Approximate values from a learned model for real and hypothetical materials:

[ML-r²SCAN+rVV10] C15H11CrNBa3 (P-1): hole effective mass = 17 m₀
[ML-r2SCAN] amorphous Bi43Ta34Co23 oxide (remark: a learned potential made the glass): static dielectric constant = 23
[ML-DD-RSH-CAM] BaBSe3 (P2_1/c), point defect N_Se (remark: further charges may be stable): (-/0) level relative to the valence band maximum = 1.4 eV
[ML-vdW-DF3-opt2] (013) InTa2S4 surface (Imm2): work function = 4.6 eV
[ML-r2SCAN] LaSi2 on AlGaN2(0001): interface energy = 0.7 J/m^2
[ML-r²SCAN+U] YMg7O12 (Im-3), point defect V_O^{0}, O-rich: defect formation enthalpy ΔH_f = -0.2 eV
[ML-PBEsol] BeAl3Cr12Co (I4mm): electron-phonon resistivity at 300 K = 96 μΩ-cm
[ML-r2SCAN] a-HfO2 covered by crystalline Ag3Ti (remark: a learned potential made the glass; this method failed a lab check): effective work function of the metal on the dielectric = 3.9 eV
[ML-r2SCAN] Dy3Ga2Sn3 (P-62m): electron-phonon resistivity at 300 K = 27 μΩ-cm
[ML-HSE06 with spin–orbit coupling] InAlP (31.25% In)/AlGaAs (18.75% Al) heterojunction, pseudomorphic on GaP0.625Sb0.375(001) (remark: this method failed a lab check): VBM of the first layer relative to the second layer = -0.7 eV
[ML-r²SCAN+rVV10] amorphous Ge38W34Ta28 oxide (remark: a learned potential made the glass): formation energy E_f = -2.3 eV/atom
[an ML model of the study of a defect (r²SCAN, against HSE06's band edges)] aluminium antimonate (P2/c), point defect K_i (remark: further charges may be stable): mid-gap defect formation energy in the most favourable chemical-potential limit = 7.7 eV